# ML estimates

intermetallic Sc₃Ir₇Bi₄ (P2₁/m) by ML-r²SCAN → ε″ (interband, 0.5 eV) 59